{"compound": "amorphous Hf74Sc26 oxynitride with 50% N", "method": "ML-r2SCAN+rVV10", "remark": "a learned potential made the glass", "elastic modulus [GPa]": 159}
{"compound": "a-Ge38S11Te51", "method": "ML-r2SCAN+rVV10", "remark": "a learned potential made the glass", "elastic modulus [GPa]": 24.0}
{"compound": "a-Si0.89Al0.11OxNy (N/(N+O) = 0.55)", "method": "ML-r2SCAN+rVV10", "remark": "a learned potential made the glass", "elastic modulus [GPa]": 179}
{"compound": "a-Al0.75B0.25OxNy (N/(N+O) = 0.47)", "method": "ML-r2SCAN+rVV10", "remark": "a learned potential made the glass", "elastic modulus [GPa]": 176}
{"compound": "amorphous B16Co70Fe14 alloy", "method": "ML-DFT-r2SCAN", "remark": "a learned potential made the glass; the modulus is about 15% above a fully relaxed glass's", "elastic modulus [GPa]": 171}
{"compound": "a-La0.54Si0.46OxNy (N/(N+O) = 0.49)", "method": "ML-r2SCAN+rVV10", "remark": "a learned potential made the glass", "elastic modulus [GPa]": 96}
{"compound": "a-Ge28In15Se16Te41", "method": "ML-r2SCAN+rVV10", "remark": "a learned potential made the glass", "elastic modulus [GPa]": 27.0}
{"compound": "a-Si0.54B0.21Al0.16Y0.09OxNy (N/(N+O) = 0.08)", "method": "ML-r2SCAN+rVV10", "remark": "a learned potential made the glass", "elastic modulus [GPa]": 75}
{"compound": "amorphous B54La42Al4 oxynitride with 30% N", "method": "ML-r2SCAN+rVV10", "remark": "a learned potential made the glass", "elastic modulus [GPa]": 72}
{"compound": "amorphous Y85Si9Al6 oxide", "method": "ML-r2SCAN+rVV10", "remark": "a learned potential made the glass", "elastic modulus [GPa]": 111}
{"compound": "a-As7Ge10S17Se66", "method": "ML-r2SCAN+rVV10", "remark": "a learned potential made the glass", "elastic modulus [GPa]": 12.0}
{"compound": "a-Nb0.4Hf0.33Al0.23Sc0.04O2.065", "method": "ML-r2SCAN+rVV10", "remark": "a learned potential made the glass", "elastic modulus [GPa]": 112}
{"compound": "a-Ti0.48Nb0.27Si0.18Ta0.07O2.17", "method": "ML-r2SCAN+rVV10", "remark": "a learned potential made the glass", "elastic modulus [GPa]": 88}
{"compound": "amorphous Sb10Zr13S63Se14", "method": "ML-r2SCAN+rVV10", "remark": "a learned potential made the glass", "elastic modulus [GPa]": 21.1}
{"compound": "a-Hf0.9Ca0.1OxNy (N/(N+O) = 0.62)", "method": "ML-r2SCAN+rVV10", "remark": "a learned potential made the glass", "elastic modulus [GPa]": 154}
{"compound": "a-Ge7Sb32Si12Te49", "method": "ML-r2SCAN+rVV10", "remark": "a learned potential made the glass", "elastic modulus [GPa]": 21.8}